Estimated by a model fitted to DFT

With ML-estimated r2SCAN+rVV10, we obtain for a film of cubic RuAl(100) on rhombohedral NaHF$_2$(11$\bar{2}$0) (remark: this method failed a lab check: work of separation) a work of interfacial separation of 0.9 J m-2.
With ML-estimated r2SCAN+rVV10, we obtain for a film of hexagonal Ho(10$\bar{1}$0) on tetragonal CuAu(110) a work of interfacial separation of 3.3 J m-2.
With ML-estimated r2SCAN+rVV10, we obtain for a film of orthorhombic Mo$_2$C(101) on orthorhombic Cu$_2$ZnSiS$_4$(010) (remark: this method failed a lab check: work of separation) a work of interfacial separation of 2 J m-2.
Calculations on a film of bct In(101) on tetragonal ThOS(001) with ML-estimated r2SCAN+rVV10 (remark: this method failed a lab check: work of separation) yield a work of interfacial separation of 0.5 J m-2.
Calculations on a film of cubic HfRu(100) on half-Heusler ThNiSn(100) with ML-estimated r2SCAN+rVV10 (remark: this method failed a lab check: work of separation) yield a work of interfacial separation of 3.3 J m-2.
With ML-estimated r2SCAN+rVV10, we obtain for a film of cubic ScB$_{12}$(111) on rhombohedral CaPtF$_6$(11$\bar{2}$0) (remark: this method failed a lab check: work of separation) a work of interfacial separation of 2.5 J m-2.
With ML-estimated r2SCAN+rVV10, we obtain for P63/mmc Zr2InN(0001) on F-43m GaAs(100) (remark: this method failed a lab check: work of separation) a work of interfacial separation of 3.1 J m-2.
Calculations on a film of orthorhombic Ru$_2$Si(100) on orthorhombic PtSi(101) with ML-estimated r2SCAN+rVV10 yield a work of interfacial separation of 4.1 J m-2.
With ML-estimated r2SCAN+rVV10, we obtain for Fm-3m Rh2P(111) on P63/mmc Hf2S(10-10) a work of interfacial separation of 2.5 J m-2.
Calculations on a film of orthorhombic Ru$_5$Si$_3$(110) on tetragonal Cu$_2$S(100) with ML-estimated r2SCAN+rVV10 (remark: this method failed a lab check: work of separation) yield a work of interfacial separation of 2.3 J m-2.
With ML-estimated r2SCAN+rVV10, we obtain for P6222 NbGe2(10-10) on P-43m Cu3TaSe4(110) (remark: this method failed a lab check: work of separation) a work of interfacial separation of 1.2 J m-2.
With ML-estimated r2SCAN+rVV10, we obtain for a film of monoclinic PaOBr$_3$(10$\bar{1}$) on cubic BaO(100) a work of interfacial separation of 0.3 J m-2.
Calculations on a film of orthorhombic ZrPtGe(001) on cubic KZnF$_3$(110) with ML-estimated r2SCAN+rVV10 (remark: this method failed a lab check: work of separation) yield a work of interfacial separation of 1.1 J m-2.
Calculations on a film of B2 NdZn(110) on orthorhombic YSi(001) with ML-estimated r2SCAN+rVV10 yield a work of interfacial separation of 1.9 J m-2.
Calculations on a film of tetragonal Ta$_2$Si(101) on hexagonal Nd(0001) with ML-estimated r2SCAN+rVV10 yield a work of interfacial separation of 2.9 J m-2.
With ML-estimated r2SCAN+rVV10, we obtain for a film of orthorhombic ZrGe$_2$(010) on rhombohedral LaAlO$_3$(0001) (remark: this method failed a lab check: work of separation) a work of interfacial separation of 1.1 J m-2.
With ML-estimated r2SCAN+rVV10, we obtain for a film of cubic BaNbO$_3$(100) on monoclinic AlNbO$_4$(20$\bar{1}$) (remark: this method failed a lab check: work of separation) a work of interfacial separation of 0.8 J m-2.
Calculations on a film of hexagonal Cd(0001) on rhombohedral InF$_3$(01$\bar{1}$2) with ML-estimated r2SCAN+rVV10 (remark: this method failed a lab check: work of separation) yield a work of interfacial separation of 0.6 J m-2.
With ML-estimated r2SCAN+rVV10, we obtain for a film of tetragonal Pt$_2$Si(101) on cubic TiC(100) a work of interfacial separation of 2.1 J m-2.
Calculations on a film of cubic ZrOS(100) on rhombohedral CuAlO$_2$(01$\bar{1}$2) with ML-estimated r2SCAN+rVV10 yield a work of interfacial separation of 1.5 J m-2.
Calculations on a film of hexagonal TaSi$_2$(0001) on MgCu2-type ZrW$_2$(111) with ML-estimated r2SCAN+rVV10 yield a work of interfacial separation of 5.3 J m-2.
Calculations on a film of cubic YN(100) on monoclinic YNbO$_4$(010) with ML-estimated r2SCAN+rVV10 yield a work of interfacial separation of 0.7 J m-2.
Calculations on a film of hexagonal Zn(0001) on rhombohedral RbTmO$_2$(10$\bar{1}$1) with ML-estimated r2SCAN+rVV10 (remark: this method failed a lab check: work of separation) yield a work of interfacial separation of 0.4 J m-2.
Calculations on a film of L12-ordered CuAu$_3$(100) on cubic Fe(110) with ML-estimated r2SCAN+rVV10 yield a work of interfacial separation of 3.7 J m-2.
With ML-estimated r2SCAN+rVV10, we obtain for a film of fcc Cu(111) on hexagonal Ta$_2$AlC(0001) a work of interfacial separation of 4.6 J m-2.
With ML-estimated r2SCAN+rVV10, we obtain for Cu3Au(111) on Nb2O5(110) (B-type pentoxide structure) (remark: this method failed a lab check: a work of adhesion's change between two substrates) a work of separation (WoS) of 0.9 J m-2.
Calculations on a film of hexagonal Ru(0001) on tetragonal SmSF(001) with ML-estimated r2SCAN+rVV10 (remark: this method failed a lab check: work of separation) yield a work of interfacial separation of 2 J m-2.
Calculations on a film of hexagonal PdTe(10$\bar{1}$0) on cubic NiAl(110) with ML-estimated r2SCAN+rVV10 yield a work of interfacial separation of 1.8 J m-2.
With ML-estimated r2SCAN+rVV10, we obtain for calcite-structured CaCO$_3$(10$\bar{1}$4) covered by Tl(0001) (remark: this method failed a lab check: a work of adhesion's change between two substrates) a work of separation (WoS) of 0.4 J m-2.
With ML-estimated r2SCAN+rVV10, we obtain for a film of cubic Ni$_3$Ge(110) on hexagonal YGa$_2$(10$\bar{1}$1) a work of interfacial separation of 3.4 J m-2.
With ML-estimated r2SCAN+rVV10, we obtain for a film of cubic TiC(100) on cubic LaSb(100) a work of interfacial separation of 1.2 J m-2.
With ML-estimated r2SCAN+rVV10, we obtain for a film of monoclinic LaTaO$_4$(100) on cubic Rb$_2$Se(110) a work of interfacial separation of 0.9 J m-2.